Properties predicted by machine learning (not first-principles results)

Task: estimate the ML-r2SCAN result for melt-quenched amorphous Sr0.75Si0.25Ox (remark: a learned potential made the glass).
Answer: E_form -3.10 eV/atom